Surrogate-model predictions

Mo2GaC(0001) with a hexagonal La(0001) overlayer | ML-predicted r2SCAN+rVV10 | work of separation W_sep 3.5 J m⁻²